Machine-learning estimates for possibly hypothetical materials.

With an ML model of a dielectric-dependent hybrid + spin-orbit coupling, we obtain for CaHfO3/AgSbO3 on AgNbO3(001) (remark: this method failed a lab check) a conduction band step from CaHfO$_{3}$ to AgSbO$_{3}$ of -4.0 eV.

Calculations on Pd$_{6}$SbGa$_{2}$ (I4/mmm) with ML-r²SCAN+rVV10 yield an estimated band gap E$_{g}$ of 0.0 eV.